{"compound": "Bi6Zn2CaO12", "space_group": "Pm", "method": "ML-r²SCAN", "mean electron effective mass [electron masses]": 0.5}
{"compound": "ordered Mg0.5Zn0.5O", "space_group": "Ama2", "system": "T = 300 K", "method": "ML-r²SCAN", "isotopically pure lattice thermal conductivity [W/(m K)]": 30}
{"compound": "ZnRaOPo (10-10) surface", "space_group": "P63mc", "method": "ML-r²SCAN+rVV10", "surface energy [J/m²]": 0.5}
{"compound": "AgY2LiTe4", "space_group": "P21", "method": "ML-r²SCAN+rVV10", "shear modulus [GPa]": 21}